Predictions of a model fitted to DFT for materials that may not exist (not calculations)

ML-r2SCAN meta-GGA run on Sc5Si3 on Si(001), with segregated O finished: interface energy = -0.42 J/m²
ML-r2SCAN meta-GGA run on HfIr3/6H-SiC(000-1) Schottky contact finished: interface energy = 1.33 J/m²